Machine-learning estimates, not calculations

monoclinic HfO2, interstitial Co beside substitutional I on the O sublattice
functional: ML-predicted HSE06
binding energy of the pair in charge state +3: -0.23 eV

m-ZrO2, Nb on Zr's site next to Re on Zr's site
functional: ML-estimated HSE06
binding energy (positive if they attract) (Fermi level at the host's own trapped hole's level): -0.29 eV

4H-SiC [P63mc], Mn interstitial immediately neighbouring F occupying one C site
functional: ML-estimated HSE06
binding energy (positive if they attract) (F_C(+1) + Mn_i(0) → F_C–Mn_i(+1)): 1.73 eV